Q: What does ML-r2SCAN give for an isolated Ni solute atom in tetragonal Bi in I4₁/amd, #141?
A: The solution enthalpy referenced to the pure solute element is 1.17 eV.